formula & space group & functional & Young's modulus [GPa] \\
\hline
Au$_{3}$Se$_{4}$ & C2/m & ML-r²SCAN+rVV10 & 36.1 \\